Estimates for ideal, clean interfaces

ML-r2SCAN+rVV10 run on cubic LaNi2(110) deposited on cubic SrCl2(110) (remark: this method failed a lab check: work of separation) finished: work of separation = 0.87 J/m²
ML-r2SCAN+rVV10 run on cubic TmMg(100) deposited on orthorhombic CsPbBr3(010) (remark: this method failed a lab check: work of separation) finished: work of separation = 1.79 J/m²
ML-r2SCAN+rVV10 run on I41/amd Sn(101) on Fd-3m YIr2(111) finished: work of separation = 3.3 J/m²
ML-r2SCAN+rVV10 run on orthorhombic CrB(111) deposited on rhombohedral RbSmSe2(10-14) (remark: this method failed a lab check: work of separation) finished: work of separation = 1.01 J/m²